Surrogate-model predictions for materials that may not exist (not first-principles results):

formula, space group, theory, 66 component of the elastic stiffness tensor in Voigt notation [GPa]
Co₂La₂Ni, "Immm, orthorhombic", ML-r2SCAN, 26
BrS₂Tl₅, "I4/mcm, tetragonal", ML-r²SCAN+rVV10, 13
Mn₂O₁₂SnSr₃Ti₂, "C2/m, monoclinic", ML-r²SCAN+U, 95
AuSb₂Zr, "P4/mmm, tetragonal", ML-r2SCAN, 41
Co₂O₁₂PdTe₃Zn₂, "P1̄, triclinic", ML-r²SCAN+U, 33
Al₂Ge₂Hf₂MnSi, "P2₁/m, monoclinic", ML-r2SCAN, 88
YGa7N8, Cm, ML-r2SCAN, 78
HfLu₄Ni₅, "P4/mmm, tetragonal", ML-r2SCAN, 50
ScHf3Ge4, Pm, ML-r2SCAN, 74
LaRhIn4, Cmcm, ML-r2SCAN, 32
Ag₃Mg₄Rh, "P4/mmm, tetragonal", ML-r2SCAN, 52
Cd₂MgTe₃, "Imm2, orthorhombic", ML-r²SCAN+rVV10 and r²SCAN, 7
InSnSbO6, P42nm, ML-r²SCAN+U, 191
Al₅Co₆Zn, "Cmmm, orthorhombic", ML-r2SCAN, 101
AlC₂PaSTe₃Zr₄, "Cmmm, orthorhombic", ML-r²SCAN+rVV10, 66
InIr₄La₂Mg₈Zn, "P4̄, tetragonal", ML-r2SCAN, 34
As₄CsSb₃Te₄, "I4̄, tetragonal", ML-r²SCAN+rVV10 and r²SCAN, 13
Au₂In₂Ir₅V, "C2/m, monoclinic", ML-r2SCAN, 71
Ge₅Ho₂Ru₃, "Ibam, orthorhombic", ML-r2SCAN, 85
B₂IrMo₂, "P4/mbm, tetragonal", ML-r2SCAN, 187
CuLa₅Pd₄, "P4/mmm, tetragonal", ML-r2SCAN, 18
Zn27B2Pd3Ru8, Immm, ML-r2SCAN, 76
Ca₆Cu₂Ir₂Rh₅, "P4̄m2, tetragonal", ML-r2SCAN, 37
MnPd2Cr, P4/mmm, ML-r2SCAN, 85